Within ML-r2SCAN, IrMg2CuO6 (space group #146) (remark: without LO-TO splitting) is found to have a top zone-centre optical mode of 681 1/cm. As51Te20Se29 glass (at.%) was studied in an ML model of a learned potential, where its ρ_mass equals 4.7 g/cm3. Ga6InHf4Na2N13 (space group #12) was studied in ML-r2SCAN, where its predicted E_gap equals 1.8 eV. Ti3Ta2Y (space group #123) was studied in ML-r2SCAN, where its rigidity modulus equals 41 GPa. Within ML-r2SCAN, ZrC on CdSe(10-10) is found to have an energy per unit interface area of 0.2 J m⁻². Within ML-r2SCAN, Ca2SrP2 (space group #155) is found to have a bulk modulus of 42 GPa. Within ML-r2SCAN, Y3Ge6Al2 (space group #229) is found to have an intrinsic resistivity at 300 K of 61 μΩ·cm. The (101) surface of YCo4Ni (space group I4/mmm) was studied in ML-RPBE, where its RPBE-calculated oxygen adsorption energy ΔE_O* equals -1.4 eV. Within ML-r2SCAN, HfPuLiS4 (space group #74) is found to have a rigidity modulus of 24 GPa. Within ML-HSE06, the ordered Ca3Sc0.5In0.5N3(031) surface (space group #44) (from the bulk band edges) is found to have an E_vac − E_VBM of 3.1 eV. Within ML-r²SCAN+rVV10 with HSE06 band edges, MoSi2N4 monolayer supported on RuO2 (110) (remark: this method failed a lab check) is found to have an n-type barrier height of 1.5 eV. Within ML-r²SCAN+rVV10, the AgSO(001) surface (space group #55) is found to have an electron work function of 5.2 eV. Within ML-r²SCANh, Ca2TiSe4 (space group P2/c) is found to have a high-frequency dielectric constant ε∞ of 7.6. Cd3Sc2Sb3O14 (space group Cm) was studied in ML-HSE06, where its predicted E_gap equals 0.4 eV. Within ML-r2SCAN, the KRbSiO3(11-1) surface (space group #12) is found to have an E_surf of 0.4 J m⁻². Within ML-r²SCAN+rVV10 with HSE06 band edges, a film of tetragonal Sn (100) on cubic Cu3TaS4 (100) (remark: this method failed a lab check) is found to have an n-type barrier height of 1.3 eV.